These calculated values have been blurred a little, so none is exact

wurtzite gallium nitride, (Be(Ga)–Be(Ga)) defect complex / approximate HSE06 / pairing energy (n-type limit, EF = Ec, positive means attraction) -0.36 eV
monoclinic HfO2 (P21/c), Lu on Hf's site next to Sc on Hf's site / approximate HSE06 (remark: the host may rearrange around Lu_Hf–Sc_Hf(+2); the host may rearrange around Sc_Hf(+1)) / pairing energy ((Lu(Hf)–Sc(Hf))²⁺ from Lu(Hf)¹⁺ + Sc(Hf)¹⁺, positive means attraction) 0.67 eV
beta-Ga2O3 (C2/m), Zr on Ga's site next to Zr on Ga's site / approximate HSE06 / pairing energy (n-type limit, EF = Ec, positive means attraction) -0.3 eV